Estimated by a model fitted to DFT

crystal, space group, system, theory, defect-pair binding energy for P_Zr(+1) + F_i(-1) → P_Zr–F_i(0) [eV]
monoclinic ZrO2, P21/c, single P atom replacing Zr as a nearest neighbour of one F atom in an interstitial position, surrogate HSE06, 0.86